All results below come from a machine-learned surrogate that estimates what the named method would give; none is a calculation or measurement. Some random noise has been added.

The ML-predicted r2SCAN data give the interface segregation energy for F at an interstitial site at the interface between LaSi2 and Ge(001) (remark: an idealized interface) as -2.6 eV.
At the ML-predicted r2SCAN level, the interfacial segregation energy for an interstitial Ag atom at the buried interface of HfGe2-covered Si(110) (remark: an idealized interface) is -1.92 eV.
[ML-predicted r2SCAN] The interface segregation energy (referenced to the dopant inside the semiconductor, negative if the best interface site attracts it) for interstitial Ag at an interface site in the NbSi2/SiGe(110) stack (remark: an idealized interface) is -2.6 eV.
Within ML-predicted r2SCAN, the segregation energy (minimum dopant energy over interface sites minus its energy within the semiconductor) for substitutional Al on the Ge site at an interface site in the Au/Ge(110) stack (remark: an idealized interface) comes to -1.08 eV.
Density functional theory with ML-predicted r2SCAN puts the segregation energy (energy change on moving the dopant from inside the semiconductor to its most stable interface site) for the S_i defect at the Si(001) face beneath a layer of Nb (remark: an idealized interface) at -1.7 eV.
The minimum segregation energy (interface minus semiconductor interior, at the most favourable site) for the Ni interstitial where Rh meets SiGe(001) (remark: an idealized interface), according to ML-predicted r2SCAN, is -1.1 eV.
Based on ML-predicted r2SCAN, the interfacial segregation energy for the Bi-on-Si substitution at the boundary between Si(001) and a film of amorphous Zr0.9Al0.1O1.95 (remark: an idealized interface; a learned potential made the glass) is estimated at -0.7 eV.
The ML-predicted r2SCAN number for the segregation energy (minimum dopant energy over interface sites minus its energy within the semiconductor) of the Ge-on-Si substitution located at the Si(110)/Nb boundary (remark: an idealized interface) is about -0.09 eV.
Within ML-predicted r2SCAN, the interface segregation energy (referenced to the dopant inside the semiconductor, negative if the best interface site attracts it) for the Sc_i defect at the interface of Zr5Pb3 (relaxed from COD 1522609) on Si(001) (remark: an idealized interface) comes to -1.85 eV.
Note that the ML-predicted r2SCAN segregation energy (energy change on moving the dopant from inside the semiconductor to its most stable interface site) for Ag at an interstitial site where amorphous In0.8Nb0.2O1.7 meets Si(001) (remark: an idealized interface; a learned potential made the glass) is -1.8 eV.
Evaluating the interfacial segregation energy (energy at the preferred interface site, taking the semiconductor interior as zero) for the F_i defect located at the SiGe(001)/amorphous ScTaO4 boundary (remark: an idealized interface; a learned potential made the glass) with ML-predicted r2SCAN gives -1.5 eV.
Q: What is the ML-predicted r2SCAN interface segregation energy (lowest-energy interface site minus semiconductor bulk site) for a single In atom replacing Ge placed at the ZrSi2-on-Ge(001) interface (remark: an idealized interface)? A: -0.9 eV.
At the ML-predicted r2SCAN level, the bulk-to-interface transfer energy (dopant energy at the best interface site minus that in the semiconductor) for Ga substituting for Si at the Tl/SiGe(001) interface (remark: an idealized interface) is -0.24 eV.
For one Ge atom in place of a host Si atom at the Si(110) face beneath a layer of Ir (remark: an idealized interface), the ML-predicted r2SCAN dopant segregation energy (positive if the dopant prefers the semiconductor interior to every interface site) is -0.2 eV.
[ML-predicted r2SCAN] The best-site segregation energy for Nb at an interstitial site at the buried interface of TaB2-covered Si(111) (remark: an idealized interface) is -2.67 eV.
If you need the interface segregation energy (referenced to the dopant inside the semiconductor, negative if the best interface site attracts it) for a single Mg atom replacing Si in the interfacial region of Pt3Si/SiGe(001) (remark: an idealized interface), ML-predicted r2SCAN gives -1.9 eV.
Result for an interstitial Na atom where La5Si3 meets Si(001) (remark: an idealized interface), ML-predicted r2SCAN level, dopant segregation energy: -1.7 eV.
